# Predictions of a model fitted to DFT for possibly hypothetical materials

When trigonal TaAuSi (0001) (space group P3212, trigonal) is calculated with ML-r2SCAN, the work function is 4.51 eV. When an isolated Cu impurity in 3C-elemental silver is calculated with ML-r2SCAN, the enthalpy of dissolution of the solute from its elemental form is 0.42 eV. When monoclinic ScSe2 (space group C2/c, monoclinic) is calculated with ML-r2SCAN and r2SCAN+rVV10, the high-frequency dielectric constant ε∞ is 10.4. We ran ML-r2SCAN on YMnFeO4 (space group P4122) and found that its shear modulus is 53 GPa. We ran ML-r2SCAN on orthorhombic Ti2CrFe2B4Mo (space group Amm2, orthorhombic) and found that its estimated Eg is 0.00 eV. We ran ML-r2SCAN with HSE06's shift on glassy B25Se75 (remark: a learned potential made the glass; this method failed a lab check) and found that its estimated Tauc gap energy ET is 1.90 eV. When a-SiO2/(Dy,Nd)Ox/a-HfO2 (Dy:Nd = 50:50 in the interlayer) is calculated with ML-r2SCAN (remark: a learned potential made the glass; this method failed a lab check; the HfO2 is largely crystalline), the Vth shift is -0.495 V. When the SrHf0.5Ti0.5O3–K0.5Na0.5NbO3 heterointerface, (001) orientation, at the in-plane lattice constant of BaSnO3 is calculated with an ML model of a dielectric-dependent hybrid + spin-orbit coupling (remark: this method failed a lab check), the valence band discontinuity ΔEv (positive if higher in SrHf0.5Ti0.5O3) is -0.39 eV. We ran ML-r2SCAN+rVV10 with HSE06 band edges on P4/nmm LaOF(101) on Pnnm Bi2O2S(011) and found that its valence band discontinuity ΔEv (positive if higher in LaOF) is -1.69 eV. When Sn (100)/antifluorite-type Li2O (111) is calculated with ML-r2SCAN+rVV10 with HSE06 band edges, the Schottky barrier Φn is 5.09 eV. When PrAlO3 (10-11)/CaMg2N2 (0001) is calculated with ML-r2SCAN+rVV10 (remark: this method failed a lab check), the work of separation is 1.17 J m⁻². We ran ML-r2SCAN+U+rVV10 on tetragonal MnFeTe2 (space group P-4m2, tetragonal) (remark: without LO-TO splitting) and found that its top zone-centre optical mode is 232 cm^-1. When orthorhombic Sc4AlCu2Se2 (space group Cmm2, orthorhombic) is calculated with ML-r2SCAN, the estimated Eg is 0.00 eV. When nitrogen substituting for selenium (NSe) in monoclinic arsenic selenide (space group P21/c, monoclinic) (growth conditions most conducive to defect formation) is calculated with ML-r2SCAN+rVV10 with HSE06 band edges (remark: further charges may be stable), the midgap formation energy is 2.39 eV. We ran ML-r2SCAN on LaCuW2O8 (space group P-1) and found that its bulk modulus K is 90 GPa. We ran an ML model of a dielectric-dependent hybrid + spin-orbit coupling on the YLuO3–LaScO3 heterointerface, (001) orientation, at the in-plane lattice constant of PrScO3 (remark: this method failed a lab check) and found that its valence band discontinuity ΔEv (positive if higher in YLuO3) is 0.41 eV.